Machine-learning estimates for materials that may not exist (not simulated directly).

glassy silicon aluminum barium oxide (Al/(Si+Al+Ba) = 0.38, Ba/(Si+Al+Ba) = 0.21)
functional: ML-r2SCAN+rVV10
remark: a learned potential made the glass
elastic modulus: 67 GPa

melt-quenched amorphous (SnO2)0.69(Ga2O3)0.149(HfO2)0.103(SiO2)0.057
functional: ML-r2SCAN+rVV10
remark: a learned potential made the glass
elastic modulus: 128 GPa

amorphous Nb50Mg26Ba24 oxide
functional: ML-r2SCAN+rVV10
remark: a learned potential made the glass
elastic modulus: 68 GPa

amorphous N77Si11B12
functional: ML-DFT-r2SCAN
remark: a learned potential made the glass; the modulus is about 15% above a fully relaxed glass's
elastic modulus: 79 GPa